| crystal | symmetry | system | functional | remark | mid-gap defect formation energy in the most favourable chemical-potential limit [eV] |
|---|---|---|---|---|---|
| ZnGa3ON3 | P1 | substitutional Mg on the Ga site | an ML model of the study of a defect (r2SCAN, against HSE06's band edges) | further charges may be stable | 1.51 |